Surrogate-model predictions

With ML-predicted DFT-r2SCAN, we obtain for migration of the Sb_Zr–V_Zr pair in monoclinic zirconium dioxide (P21/c, no. 14) (monoclinic, charge state -3) a migration barrier of 2.71 eV.

Calculations on the B_Ga-Si_Ga complex in zinc-blende gallium phosphide (F-43m, no. 216) with estimated DFT-HSE06 yield a binding energy (positive if they attract) (Fermi level at the conduction band's bottom) of -0.04 eV.